Surrogate-model predictions

- cubic CoAl(100) with a cubic LiTl(100) overlayer: ML-predicted r2SCAN+rVV10 work of separation 2.9 J/m^2
- hexagonal ThIr5(0001) with a cubic Ir2P(100) overlayer: ML-predicted r2SCAN+rVV10 work of separation 5.2 J/m^2
- monoclinic GdNbO4(010) with an orthorhombic Ca3Ti2O7(110) overlayer: ML-predicted r2SCAN+rVV10 work of separation 1.2 J/m^2
- Pm-3m Ti3InN(100) on I4/mmm Pt2Si(100): ML-predicted r2SCAN+rVV10 work of separation 3.4 J/m^2
- tetragonal K2HgO2(110) with a tetragonal KAgO(110) overlayer: ML-predicted r2SCAN+rVV10 work of separation 0.7 J/m^2
- TiSi2(010) (Cmcm) with a tetragonal Pd4S(001) overlayer: ML-predicted r2SCAN+rVV10 work of separation 4.5 J/m^2
- tetragonal Cu2CdSnS4(001) with a tetragonal ZnSiAs2(100) overlayer: ML-predicted r2SCAN+rVV10 work of separation 0.4 J/m^2
- tetragonal K2HgO2(110) with a trigonal MgI2(0001) overlayer: ML-predicted r2SCAN+rVV10 work of separation 0.2 J/m^2
- tetragonal K2HgO2(001) with a hexagonal MoSe2(0001) overlayer: ML-predicted r2SCAN+rVV10 work of separation 0.2 J/m^2
- P6/mmm FeSn(20-21) on R-3m MgB9N(01-15): ML-predicted r2SCAN+rVV10 (remark: this method failed a lab check: work of separation) work of separation 2.6 J/m^2
- Pt(111) on a Bi2O3(−101) substrate: ML-predicted r2SCAN+rVV10 (remark: this method failed a lab check: a work of adhesion's change between two substrates) work of separation 1.1 J/m^2
- tetragonal ThOS(001) with a rhombohedral Ba3Nb2O8(01-12) overlayer: ML-predicted r2SCAN+rVV10 work of separation 0.9 J/m^2
- cubic ScPt(110) with a hexagonal Dy(10-10) overlayer: ML-predicted r2SCAN+rVV10 work of separation 2.5 J/m^2
- cubic ThSe(100) with a hexagonal Zr3Al3C5(0001) overlayer: ML-predicted r2SCAN+rVV10 work of separation 1.7 J/m^2
- hexagonal Mg(0001) with a hexagonal ZrB2(10-11) overlayer: ML-predicted r2SCAN+rVV10 work of separation 2.1 J/m^2
- cubic ZrC(100) with a tetragonal TaO2(100) overlayer: ML-predicted r2SCAN+rVV10 work of separation 1.6 J/m^2
- orthorhombic Pd3Te2(010) with a tetragonal Ti2N(110) overlayer: ML-predicted r2SCAN+rVV10 work of separation 3.6 J/m^2
- trigonal Ta2N(10-10) with an orthorhombic WP2(010) overlayer: ML-predicted r2SCAN+rVV10 work of separation 3 J/m^2
- rhombohedral RbTmS2(10-14) with a monoclinic Ta2O5(100) overlayer: ML-predicted r2SCAN+rVV10 work of separation 0.7 J/m^2
- Na(110) on an Y2Si2O7(111) substrate: ML-predicted r2SCAN+rVV10 (remark: this method failed a lab check: a work of adhesion's change between two substrates) work of separation 0.7 J/m^2
- cubic Pt(100) with a hexagonal NbGe2(10-10) overlayer: ML-predicted r2SCAN+rVV10 work of separation 4.3 J/m^2
- trigonal SiO2(10-10) with a tetragonal TiH2(101) overlayer: ML-predicted r2SCAN+rVV10 (remark: this method failed a lab check: work of separation) work of separation 2.3 J/m^2
- F-43m CdTe(110) on I-42d AgInSe2(101): ML-predicted r2SCAN+rVV10 work of separation 0.5 J/m^2
- Pm-3m TbMg(110) on I4/mmm Hf3Te2(001): ML-predicted r2SCAN+rVV10 work of separation 1.2 J/m^2